Calculated results with some random noise added

Calculations on the C_O substitutional defect and the Sn-on-Hf substitution side by side in monoclinic HfO2 with approximate HSE06 yield a stabilization energy of the pair in C_O(+4) + Sn_Hf(0) → C_O–Sn_Hf(+4) of 0.37 eV. With approximate HSE06, we obtain for the Cl_O-Cl_O pair in α-Al2O3 a binding energy (positive if they attract) (between neutral defects) of 2.16 eV.